Compound; Functional; Remark; Result
In₀.₀₆₂₅Ga₀.₉₃₇₅P₀.₁₂₅Sb₀.₈₇₅/In₀.₅Ga₀.₅As₀.₅₆₂₅Sb₀.₄₃₇₅ heterojunction, coherently strained to (110)-oriented GaSb; ML-HSE06+SOC; this method failed a lab check; valence band offset Ev(In₀.₀₆₂₅Ga₀.₉₃₇₅P₀.₁₂₅Sb₀.₈₇₅) − Ev(In₀.₅Ga₀.₅As₀.₅₆₂₅Sb₀.₄₃₇₅) 0.22 eV
GaP/AlP0.9375Sb0.0625 on ZnS0.5Se0.5(001); ML-HSE06+SOC; this method failed a lab check; valence band offset Ev(GaP) − Ev(AlP₀.₉₃₇₅Sb₀.₀₆₂₅) 0.32 eV